Surrogate-model predictions

CuAu-type InGaAs$_{2}$, complex of In-site Hf and In-site Re, atomically ordered alloy by ML-HSE06 hybrid DFT => association energy (Hf$_{\mathrm{In}}$[+] + Re$_{\mathrm{In}}$[+] ⇌ (Hf$_{\mathrm{In}}$–Re$_{\mathrm{In}}$)[2+], positive = bound) -0.16 eV